Estimates, from a fitted model

Columns: ML-estimated thermal conductivity k [W/mK]; ML-estimated linear thermal expansion coefficient [10⁻⁶/K]; ML-estimated shear modulus [GPa]; ML-estimated bulk modulus B [GPa]; ML-estimated characteristic Debye temperature [K]
AgK2I2.3Br0.7: 0.390, 35.2, 7.1, 15.7, 129
NdLiTi2O6: 2.09, 11.2, 78, 147, 551
Sn3RuP4: 4.75, 10.1, 51, 85, 341
Bi3Ru: 3.38, 13.4, 22.6, 61, 135
CsLa2(CO3)3F: 1.50, 17.5, 29.4, 63, 355
Ca3Hf2O7: 2.85, 9.4, 84, 142, 502
Ga(CrO4)F: 3.41, 12.2, 38.3, 57, 437
K6Zn6Re2Pb6O25: 1.19, 17.6, 19.3, 43.6, 232